Estimates, from a fitted model

Columns: ML-estimated lattice thermal conductivity κ_L [W/(m K)]; ML-estimated Debye temperature Θ_D [K]; ML-estimated formation enthalpy [eV per atom]; ML-estimated shear modulus [GPa]; ML-estimated volume per atom [Å³/atom]
TlTbS₂: 1.46 209 -1.67 26.6 26.0
Eu₀.₀₅Sr₀.₉₅Zn₂Sb₂ (P3̄m1, No. 164): 1.60 207 -0.57 17.6 27.2
YbNa2Sb2: 1.12 178 -0.73 14.0 29.2
nickel trialuminide: 4.62 530 -0.41 66 14.56
Ba₀.₆Zn₀.₄Se: 1.02 215 -1.75 23.0 29.0
PbS₀.₈₅Se₀.₁₅: 1.24 184 -0.49 28.8 26.6
Ca5Al2P6: 2.53 409 -1.19 36.9 22.4
LuMn₆Ge₀.₆Sn₅.₄: 2.39 308 -0.21 47.4 17.90
Cr₂Gd₂C₃: 10.8 380 -0.40 69 13.65
EuZn2Bi2: 1.92 168 -0.47 19.3 28.4
Na₂.₇K₀.₃P (P6₃/mmc, No. 194): 1.09 345 -0.48 15.2 24.3
CuCoNb: 12.5 396 -0.08 75 13.42
HfCu2Se3: 1.25 202 -0.84 24.5 20.8
LaBi₀.₄₃Sb₀.₅₇Te: 2.33 209 -1.37 30.1 31.5
GaBa₃Sb₃: 0.81 182 -1.03 18.3 37.5
AgKRu₂As₂: 2.92 230 -0.30 30.6 20.8